Surrogate-model predictions

* LaSe (100) grown on Ni3P (100): estimated r2SCAN+rVV10 ideal work of separation 2.34 J m-2
* R-3m B6P(10-11) on Fd-3m MgRh2O4(110): estimated r2SCAN+rVV10 ideal work of separation 3.6 J m-2